# Approximate values from a learned model for real and hypothetical materials (not first-principles results)

formula & symmetry & system & method & remark & result \\
\hline
rhombohedral GaAlAsP & R3m & - & ML-HSE06 & - & electronic permittivity 8.7 \\
AcCl3 & P63/m & Hf on Ac's site & ML-HSE06 & further charges may be stable & transition level above valence band (+1/0) 3.93 eV \\
LaSc7Rh40Sn8 & I4/mmm & - & ML-r²SCAN & - & bulk modulus 194 GPa \\
triclinic Bi2NOF11(100) surface & P1 & from the bulk band edges & ML-r²SCAN & - & ionization energy 9.67 eV \\
BaZr0.75Ti0.25O3/LaScO3 interface, coherently strained to (001)-oriented SrZr0.75Sn0.25O3 & - & - & an ML model of a dielectric-dependent hybrid with spin–orbit coupling & this method failed a lab check & electron barrier from the first layer into the second 1.95 eV \\
Imma SiB3(110) with a Pnnm CuSe2(001) overlayer & - & - & ML-r2SCAN+rVV10 & this method failed a lab check & work of separation 2.07 J/m² \\
orthorhombic La4Sc3Ga8Ag5Pd9 & Amm2 & - & ML-r²SCAN & - & plasma frequency 3.09 eV \\
trigonal Y7As3Se6(2-1-12) surface & P-31m & from the bulk band edges & ML-HSE06 & - & ionization energy 4.97 eV \\